Learned estimates of DFT results for real and hypothetical materials

We ran ML-DFT (r2SCAN) on scandium in aluminum at 900 K and found that its Gibbs energy of GB segregation is -0.36 eV. When ruthenium in molybdenum at 700 K is calculated with ML-DFT (r2SCAN), the Gibbs energy of GB segregation is -0.94 eV. When zinc in nickel at 600 K is calculated with ML-DFT (r2SCAN), the Gibbs energy of GB segregation is -0.17 eV. When tantalum in palladium at 750 K is calculated with ML-DFT (r2SCAN), the Gibbs energy of GB segregation is -0.04 eV. We ran ML-DFT (r2SCAN) on zirconium in tantalum at 600 K and found that its Gibbs energy of GB segregation is -0.53 eV. When Ti in Ir at 900 K is calculated with ML-DFT (r2SCAN), the Gibbs energy of GB segregation is -0.19 eV. We ran ML-DFT (r2SCAN) on As in Cu at 450 K and found that its Gibbs energy of GB segregation is -0.63 eV. When sodium in ruthenium at 700 K is calculated with ML-DFT (r2SCAN), the Gibbs energy of GB segregation is -0.93 eV. We ran ML-DFT (r2SCAN) on barium in silver at 600 K and found that its Gibbs energy of GB segregation is -1.36 eV. We ran ML-DFT (r2SCAN) on technetium in copper at 750 K and found that its Gibbs energy of GB segregation is -0.29 eV. We ran ML-DFT (r2SCAN) on antimony in silver at 550 K and found that its Gibbs energy of GB segregation is -0.17 eV. We ran ML-DFT (r2SCAN) on technetium in aluminum at 900 K and found that its Gibbs energy of GB segregation is -0.27 eV. We ran ML-DFT (r2SCAN) on manganese in rhodium at 800 K and found that its Gibbs energy of GB segregation is -0.13 eV. When nitrogen in gold at 850 K is calculated with ML-DFT (r2SCAN), the Gibbs energy of GB segregation is -0.29 eV. We ran ML-DFT (r2SCAN) on Li in Cu at 500 K and found that its Gibbs energy of GB segregation is -0.25 eV. We ran ML-DFT (r2SCAN) on nitrogen in copper at 450 K and found that its Gibbs energy of GB segregation is -0.66 eV. We ran ML-DFT (r2SCAN) on Bi in Ni at 500 K and found that its Gibbs energy of GB segregation is -1.16 eV. When Si dissolved in Co (hcp) at 800 K is calculated with ML-DFT (r2SCAN), the Gibbs energy of GB segregation is -0.25 eV. When gold in aluminum at 500 K is calculated with ML-DFT (r2SCAN), the Gibbs energy of GB segregation is -0.45 eV. We ran ML-DFT (r2SCAN) on Pd in Ti at 750 K and found that its Gibbs energy of GB segregation is -0.32 eV. When gold in palladium at 500 K is calculated with ML-DFT (r2SCAN), the Gibbs energy of GB segregation is -0.17 eV. We ran ML-DFT (r2SCAN) on lanthanum in ruthenium at 550 K and found that its Gibbs energy of GB segregation is -1.62 eV. We ran ML-DFT (r2SCAN) on gallium in rhodium at 450 K and found that its Gibbs energy of GB segregation is -0.33 eV. We ran ML-DFT (r2SCAN) on zinc in tungsten at 800 K and found that its Gibbs energy of GB segregation is -0.89 eV.